Estimates for ideal, clean interfaces

crystal & method & remark & work of separation [J/m²] \\
\hline
BaPd(010) (Cmcm)/NbSe$_{3}$(10$\bar{1}$) (P2$_{1}$/m) stack & ML-estimated r2SCAN+rVV10 & - & 1.12 \\
LiI(110) (Fm$\bar{3}$m)/CsCuO(100) (Cmcm) stack & ML-estimated r2SCAN+rVV10 & - & 0.51 \\
Co$_{2}$AlSi$_{2}$(01$\bar{1}$1) (P$\bar{3}$m1)/Pt$_{3}$Ge(101) (I4/mcm) stack & ML-estimated r2SCAN+rVV10 & - & 3.31 \\
Fm-3m Al(111) on Cmmm Nb5B6(010) & ML-estimated r2SCAN+rVV10 & - & 3.71 \\
Pmmn Cu3Al(021) on P63/mmc Mg(0001) & ML-estimated r2SCAN+rVV10 & - & 2.03 \\
Al$_{4}$C$_{3}$(0001) (R$\bar{3}$m)/RbF(100) (Fm$\bar{3}$m) stack & ML-estimated r2SCAN+rVV10 & - & 0.53 \\
Er(10$\bar{1}$1) (P6$_{3}$/mmc)/TiAl$_{3}$(101) (I4/mmm) stack & ML-estimated r2SCAN+rVV10 & - & 2.92 \\
ScPt(110) (Pm$\bar{3}$m)/Sr$_{3}$Sn$_{2}$O$_{7}$(100) (Cmcm) stack & ML-estimated r2SCAN+rVV10 & this method failed a lab check: work of separation & 1.25 \\
CrB(021) (Cmcm)/C(111) (Fd$\bar{3}$m) stack & ML-estimated r2SCAN+rVV10 & this method failed a lab check: work of separation & 6.34 \\
Pm-3m FeNi3(110) on R-3m HgIn(01-12) & ML-estimated r2SCAN+rVV10 & - & 2.84 \\
CuI(110) (F$\bar{4}$3m)/Na$_{2}$HgO$_{2}$(110) (I4/mmm) stack & ML-estimated r2SCAN+rVV10 & - & 0.19 \\
P63/mmc Zr(10-10) on Pnnm PtGe2(010) & ML-estimated r2SCAN+rVV10 & - & 3.35 \\